The numbers that follow are not calculations or measurements: all are machine-learned estimates of what the specified method would give. Some random noise has been added.

For the binding energy (drop in energy from two distant neutral defects to one neutral pair) of the Zn interstitial and Ca at a site normally held by Ge side by side in GeO2 (P3121), ML-HSE06 yields 6.3 eV.
For the Ni interstitial and Co substituting for In on neighbouring sites in InP (F-43m) (remark: all defects neutral), ML-HSE06 gives the defect-pair binding energy as about 1.1 eV.
Property: separation energy per unit area (after relaxation, impurity kept on the side that minimizes the energy); system: the Ag(111)/W2C(101) (ζ-Fe2N structure) interface with O at 0.17 monolayer coverage (remark: not checked against measurements); ML-r2SCAN value: 0.9 J/m².
Based on ML-HSE06, the association energy (energy released on pairing, with all species neutral) for Ge containing Mo at an interstitial site and an extra Ta atom between lattice sites as nearest neighbours is estimated at about 1.2 eV.
In this work, the neutral complex binding energy for the 1NN complex of substitutional As on the La site with a single Cu interstitial in La2O3 (P-3m1) at the ML-HSE06 level is 2.2 eV.
The short answer is that the ML-r2SCAN+rVV10 impurity-modified work of separation for In(101) in contact with MoSi-ended A15-type Mo3Si(001) across an interface containing 1.3e15 Cr atoms per square centimetre (remark: this method has passed no lab check, and failed one on pairs that react) is 3.3 J/m2.
What does ML-r2SCAN+rVV10 give for the interfacial work of separation (both surfaces relaxed, impurity retained by the one that binds it more strongly) of the CuZn(110)/CuAl2-type Ni2B(101) stack with 1.2e15 atoms/cm² of H between the layers (remark: this method has passed no lab check, and failed one on pairs that react)? 2.3 J/m2.
The ML-r2SCAN result for the interface segregation energy (referenced to the dopant inside the semiconductor, negative if the best interface site attracts it) of substitutional As at the interface between LaIr2 and Si(110) (remark: an idealized interface) is -0.5 eV.
Next is an overlayer of Rh(111) on Ti-ended 312 MAX-type Ti3SiC2(0001) with N at an areal density of 3.5 nm^-2 at the buried interface (remark: this method has passed no lab check, and failed one on pairs that react), where ML-r2SCAN+rVV10 puts the relaxed separation work (lower of the values for leaving the impurity on the film or on the substrate) at 4.61 J/m².
The ML-r2SCAN+rVV10 value of the relaxed adhesion energy (work per area to split the interface, minimized over which surface keeps the impurity) for Pb(001) bonded to ζ-Fe2N-type Mo2C(111) with C at a coverage of 0.50 ML in between (remark: this method has passed no lab check, and failed one on pairs that react) is 1.40 J/m².
